ML estimates:

We ran ML-r²SCAN+rVV10 with HSE06 band edges on the CoAl(110)–polar orthorhombic hafnia-type ZrO2(210) interface and found that its Schottky barrier height for electrons is 1.9 eV.

When the (103) surface of BaIr2As2 (barium iridium arsenide) (I4/mmm) is calculated with ML-r2SCAN, the surface energy is 0.7 J m⁻².

When β-Al1.25In0.25Ga0.5O3/β-Al0.25Ga1.75O3 on β-Al0.75Ga1.25O3(001) is calculated with an ML model of a dielectric-dependent hybrid with spin–orbit coupling (remark: this method failed a lab check), the valence band step from β-Al0.25Ga1.75O3 to β-Al1.25In0.25Ga0.5O3 is -0.2 eV.

We ran ML-HSE06 on amorphous Ta67Y22Si11 oxide (remark: a learned potential made the glass) and found that its predicted E_g including tail states is 4.8 eV.